A fitted model's guesses for real and hypothetical materials:

Task: estimate the ML model of a dielectric-dependent hybrid+SOC result for the interface of La0.5Bi0.5Al0.25Sc0.75O3 with PbTiO3 on a (001) KSbO3 substrate (remark: this method failed a lab check).
Answer: valence-band offset (La0.5Bi0.5Al0.25Sc0.75O3 minus PbTiO3) -0.19 eV

Task: estimate the ML model of a dielectric-dependent hybrid+SOC result for the interface of KTaO3 with Sr0.5Pb0.5Hf0.5Sn0.5O3 on a (001) Ba0.5Pb0.5Zr0.5Ge0.5O3 substrate (remark: this method failed a lab check).
Answer: valence-band offset (KTaO3 minus Sr0.5Pb0.5Hf0.5Sn0.5O3) -0.65 eV

Q: What does an ML model of a dielectric-dependent hybrid+SOC give for La0.5Bi0.5ScO3/SrZrO3 on SrZr0.5Sn0.5O3(001) (remark: this method failed a lab check)?
A: The valence-band offset (La0.5Bi0.5ScO3 minus SrZrO3) is 1.10 eV.

Q: What does an ML model of a dielectric-dependent hybrid+SOC give for the interface of β-Ga0.75Al1.25O3 with β-Ga2O3 on a (−201) β-Al1.25Ga0.75O3 substrate (remark: this method failed a lab check)?
A: The valence-band offset (β-Al1.25Ga0.75O3 minus β-Ga2O3) is -0.32 eV.

Task: estimate the ML model of a dielectric-dependent hybrid+SOC result for the interface of β-Ga0.5Al1.5O3 with β-Ga2O3 on a (−201) β-Ga2O3 substrate (remark: this method failed a lab check).
Answer: valence-band offset (β-Al1.5Ga0.5O3 minus β-Ga2O3) -0.35 eV

Q: What does an ML model of a dielectric-dependent hybrid+SOC give for the interface of β-Al0.25In0.25Ga1.5O3 with β-Al0.75In0.5Ga0.75O3 on a (010) β-Al0.5Ga1.5O3 substrate (remark: this method failed a lab check)?
A: The valence-band offset (β-Al0.25In0.25Ga1.5O3 minus β-Al0.75In0.5Ga0.75O3) is -0.04 eV.

Q: What does an ML model of a dielectric-dependent hybrid+SOC give for the interface of β-ScGaO3 with β-Al0.5In0.25Ga1.25O3 on a (010) β-Ga2O3 substrate (remark: this method failed a lab check)?
A: The valence-band offset (β-ScGaO3 minus β-Al0.5In0.25Ga1.25O3) is 0.01 eV.

Task: estimate the ML model of a dielectric-dependent hybrid+SOC result for the interface of Sr0.5Ba0.5TiO3 with YScO3 on a (001) SrTiO3 substrate (remark: this method failed a lab check).
Answer: valence-band offset (Ba0.5Sr0.5TiO3 minus YScO3) 0.35 eV

Q: What does an ML model of a dielectric-dependent hybrid+SOC give for the interface of SrSn0.5Hf0.5O3 with PbGe0.75Ti0.25O3 on a (001) K0.5Ag0.5NbO3 substrate (remark: this method failed a lab check)?
A: The valence-band offset (SrHf0.5Sn0.5O3 minus PbTi0.25Ge0.75O3) is -1.57 eV.

Task: estimate the ML model of a dielectric-dependent hybrid+SOC result for SrTi0.75Ge0.25O3/CaHfO3 on KNbO3(001) (remark: this method failed a lab check).
Answer: valence-band offset (SrTi0.75Ge0.25O3 minus CaHfO3) 0.65 eV

Q: What does an ML model of a dielectric-dependent hybrid+SOC give for β-Al1.5Ga0.5O3/β-Al1.25Ga0.75O3 on β-AlGaO3(001) (remark: this method failed a lab check)?
A: The valence-band offset (β-Al1.5Ga0.5O3 minus β-Al1.25Ga0.75O3) is -0.09 eV.

Task: estimate the ML model of a dielectric-dependent hybrid+SOC result for the interface of KNbO3 with KSb0.5Ta0.5O3 on a (001) SrSnO3 substrate (remark: this method failed a lab check).
Answer: valence-band offset (KNbO3 minus KTa0.5Sb0.5O3) 0.52 eV

Q: What does an ML model of a dielectric-dependent hybrid+SOC give for NaTa0.25Sb0.75O3/Ba0.5Sr0.5ZrO3 on SrTiO3(001) (remark: this method failed a lab check)?
A: The valence-band offset (NaTa0.25Sb0.75O3 minus Ba0.5Sr0.5ZrO3) is -0.41 eV.

Task: estimate the ML model of a dielectric-dependent hybrid+SOC result for the interface of Y0.5La0.5LuO3 with KTaO3 on a (001) SrTiO3 substrate (remark: this method failed a lab check).
Answer: valence-band offset (La0.5Y0.5LuO3 minus KTaO3) 0.68 eV

Task: estimate the ML model of a dielectric-dependent hybrid+SOC result for the interface of PbHfO3 with KTaO3 on a (001) LaGaO3 substrate (remark: this method failed a lab check).
Answer: valence-band offset (PbHfO3 minus KTaO3) 1.14 eV

Q: What does an ML model of a dielectric-dependent hybrid+SOC give for the interface of La0.5Bi0.5Al0.25Sc0.75O3 with BiY0.5Al0.5O3 on a (001) Y0.5Bi0.5Al0.25Sc0.75O3 substrate (remark: this method failed a lab check)?
A: The valence-band offset (La0.5Bi0.5Al0.25Sc0.75O3 minus BiAl0.5Y0.5O3) is 0.14 eV.